Values estimated by a neural network for materials that may not exist (not calculations):

| Compound | Space group | System | Method | Remark | Result |
|---|---|---|---|---|---|
| AlGaAs2 covered by a-HfSiO4 | - | - | ML-r²SCAN with hybrid band edges | a learned potential made the glass; this method failed a lab check | electron barrier 1.9 eV |
| non-crystalline Se0.54Ge0.2Sb0.15Ga0.11 | - | - | an ML model of a learned potential | - | density 4.9 g/cm³ |
| tetragonal NaCoTe | #129 | (001) surface plane | an ML model of the study of adsorption in HSE06+D4 (starting from r²SCAN's structures) | - | adsorption energy of H by HSE06+D4 0.7 eV |
| P63/mmc C(0001) on Immm CsO(011) | - | - | ML-r²SCAN+rVV10 with HSE06 band edges | this method failed a lab check | electron barrier 2.5 eV |
| trigonal LaAlTeO6 | #163 | - | ML-r2SCAN | - | shear modulus 66 GPa |
| non-crystalline Ti0.66Bi0.31Zr0.03O1.85 | - | - | ML-r²SCAN+rVV10 | a learned potential made the glass | density 5.8 g/cm³ |
| BaAl2F8 | P2/c | - | ML-r²SCAN and r²SCAN+rVV10 | - | electronic permittivity 2.1 |
| rhombohedral FeSc7Br12 | #148 | neutral vacant scandium site (Va_Sc), Sc-rich | ML-r²SCAN+rVV10 | - | formation energy 1.5 eV |
| monoclinic CsCoFeF7 | #14 | (010) surface plane, from the bulk band edges | ML-HSE06 | - | ionization energy 9.7 eV |
| trigonal InBi5(OH)6F12 | #147 | (01-12) surface plane | ML-r2SCAN | - | ionization energy 6.9 eV |
| Sr4RhS3 | Cmmm | - | ML-r²SCAN+rVV10 | - | bulk modulus 51 GPa |
| rhombohedral Al2MnMo2 | #166 | (10-14) surface plane | ML-PBEsol | - | work function 4.2 eV |
| triclinic La3MgTaAlSb2S11 | #2 | - | ML-r²SCAN and HSE06 | - | static dielectric constant 22 |
| monoclinic LaEr3S6 | #11 | - | ML-r2SCAN | - | static dielectric constant 16 |
| Ca12La2In7Cu3 | P-31m | - | ML-r2SCAN | - | bulk modulus 34 GPa |
| monolayer WSi2N4 on W(100) | - | - | ML-r²SCAN+rVV10 | - | unrelaxed work of separation 1.1 J/m² |
| orthorhombic PaTaO5 | #57 | nitrogen substitutional on oxygen (N_O) | ML-r²SCAN with HSE06 band edges | further charges may be stable | transition level above valence band (0/-1) 1.6 eV |
| orthorhombic PtGeAs | #61 | - | ML-r2SCAN | without LO-TO splitting | highest zone-center phonon 292 cm⁻¹ |
| trigonal Li2Hf3Ag2S8 | #158 | - | ML-r²SCAN+rVV10 | - | hole mass 0.8 m_e |
| orthorhombic AuSbS3 | #47 | - | ML-r²SCAN+rVV10 | - | estimated band gap 0.0 eV |
| rhombohedral AlCuRh2 | #166 | - | ML-HSE06 | - | estimated band gap 0.0 eV |
| tetragonal YTa3V6Ge7 | #86 | (110) surface plane | an ML model of the study of adsorption in HSE06 (starting from r²SCAN's structures) | - | adsorption energy of H by HSE06 -1.0 eV |
| amorphous Co40Hf16Fe36Ni8 | - | - | ML-r2SCAN | a learned potential made the glass; the modulus is about 15% above a fully relaxed glass's | Young's modulus 143 GPa |
| non-crystalline Zr0.44Si0.39Y0.17O1.92 | - | - | ML-r²SCAN+rVV10 | a learned potential made the glass | Young's modulus 102 GPa |
| BaSb2O6 (11-20) on top of Xe (110) | - | - | ML-r²SCAN+rVV10 with HSE06 band edges | - | valence offset (film less substrate) -0.6 eV |
| tetragonal ordered CdTe0.5Se0.5 | #115 | lithium substitutional on cadmium (Li_Cd) | ML-DD-RSH-CAM | further charges may be stable | transition level above valence band (0/-1) 0.1 eV |
| non-crystalline Sb0.36Se0.33Ga0.22As0.09 | - | - | ML-r²SCAN+D3 | a learned potential made the glass | formation energy -0.3 eV/atom |
| Y2LuBi3S9 | P21/c | - | ML-r²SCAN+rVV10, without spin-orbit coupling, averaged at 300 K, over all directions | - | mean hole mass 1.0 mₑ |
| interface between PtBi and ZnO (000-1) | - | - | ML-r²SCAN with HSE06 band edges | this method failed a lab check | electron barrier 0.9 eV |
| Cs3Na3CdCl8 | R-3m | - | ML-HSE06 | - | electronic permittivity 2.5 |
| orthorhombic La3Ti2Zn4In6Ag6 | #38 | Zn_i migration, path: the easiest | ML-r²SCAN on a learned potential's paths | - | migration barrier 0.4 eV |
| monoclinic ordered Ca0.875Ba0.125Zn2Sb2 | #12 | - | ML-HSEsol | - | formation energy -0.6 eV per atom |